Learned estimates of DFT results for known or invented materials (not first-principles results).

- Al0.375Ga0.625As0.875P0.125–AlAs heterointerface, coherently strained to (001)-oriented GaAs: ML-HSE06+SOC (remark: this method failed a lab check) conduction band discontinuity ΔEc (positive if higher in AlAs) -0.25 eV
- AlAs/Zn0.5625Cd0.4375S on GaAs0.8125Sb0.1875(001): ML-HSE06+SOC (remark: this method failed a lab check) conduction band discontinuity ΔEc (positive if higher in Zn0.5625Cd0.4375S) -0.48 eV
- GaN–Cd0.0625Zn0.9375O heterointerface, coherently strained to (0001)-oriented GaN: ML-HSE06+SOC (remark: this method failed a lab check) conduction band discontinuity ΔEc (positive if higher in Cd0.0625Zn0.9375O) -0.55 eV
- MgSe/Al0.25Ga0.75P on GaAs(001): ML-HSE06+SOC (remark: this method failed a lab check) conduction band discontinuity ΔEc (positive if higher in Al0.25Ga0.75P) -0.36 eV
- InP–In0.25Al0.75As0.4375Sb0.5625 heterointerface, coherently strained to (001)-oriented In0.125Al0.875Sb: ML-HSE06+SOC (remark: this method failed a lab check) conduction band discontinuity ΔEc (positive if higher in In0.25Al0.75As0.4375Sb0.5625) 0.77 eV
- GaAs0.125Sb0.875–In0.625Al0.25Ga0.125Sb heterointerface, coherently strained to (001)-oriented In0.25Ga0.75Sb: ML-HSE06+SOC (remark: this method failed a lab check) conduction band discontinuity ΔEc (positive if higher in In0.625Al0.25Ga0.125Sb) 0.35 eV
- Si0.03125Ge0.96875/Si0.96875Sn0.03125 on Si0.75Ge0.25(001): ML-HSE06+SOC (remark: this method failed a lab check) conduction band discontinuity ΔEc (positive if higher in Si0.96875Sn0.03125) -0.46 eV
- CdS–Zn0.25Mg0.75Te heterointerface, coherently strained to (001)-oriented ZnTe: ML-HSE06+SOC (remark: this method failed a lab check) conduction band discontinuity ΔEc (positive if higher in Zn0.25Mg0.75Te) 1.53 eV
- In0.75Ga0.25As–InAs0.875P0.125 heterointerface, coherently strained to (110)-oriented InAs0.625P0.375: ML-HSE06+SOC (remark: this method failed a lab check) conduction band discontinuity ΔEc (positive if higher in InAs0.875P0.125) 0.09 eV
- Si0.25Ge0.75/Si0.40625Ge0.59375 on Si(001): ML-HSE06+SOC (remark: this method failed a lab check) conduction band discontinuity ΔEc (positive if higher in Si0.40625Ge0.59375) -0.06 eV
- InAs–GaAs heterointerface, coherently strained to (001)-oriented InAs: ML-HSE06+SOC (remark: this method failed a lab check) conduction band discontinuity ΔEc (positive if higher in GaAs) 0.20 eV
- CdS0.9375Te0.0625–In0.0625Al0.625Ga0.3125As0.1875Sb0.8125 heterointerface, coherently strained to (001)-oriented InP: ML-HSE06+SOC (remark: this method failed a lab check) conduction band discontinuity ΔEc (positive if higher in In0.0625Al0.625Ga0.3125As0.1875Sb0.8125) 1.02 eV
- GaAs0.375P0.625/GaP on GaAs(110): ML-HSE06+SOC (remark: this method failed a lab check) conduction band discontinuity ΔEc (positive if higher in GaP) -0.07 eV
- GaAs0.1875Sb0.8125–In0.5625Al0.3125Ga0.125As0.75Sb0.25 heterointerface, coherently strained to (110)-oriented AlSb: ML-HSE06+SOC (remark: this method failed a lab check) conduction band discontinuity ΔEc (positive if higher in In0.5625Al0.3125Ga0.125As0.75Sb0.25) -0.20 eV
- Zn0.375Cd0.625Se–In0.375Al0.625As heterointerface, coherently strained to (001)-oriented GaAs: ML-HSE06+SOC (remark: this method failed a lab check) conduction band discontinuity ΔEc (positive if higher in In0.375Al0.625As) 0.75 eV
- ZnSe–Hg0.375Mg0.625S heterointerface, coherently strained to (110)-oriented GaAs: ML-HSE06+SOC (remark: this method failed a lab check) conduction band discontinuity ΔEc (positive if higher in Hg0.375Mg0.625S) -0.58 eV